At the ML-r2SCAN level, Zr₂IrAg (space group P2₁/m) shows a ρλ of 20.8 ×10⁻¹⁶ Ω m².

According to ML-r2SCAN, ScVRh₄Ga₂ (space group P4/mmm) has a ρλ of 24.8 ×10⁻¹⁶ Ω m².